Within ML-HSE06+SOC, the junction between CdS0.25Se0.4375Te0.3125 and InAs1−xPx (x = 0.625), strained to GaSb (001) is found to have an estimated E_g(InAs0.375P0.625) of 0.69 eV.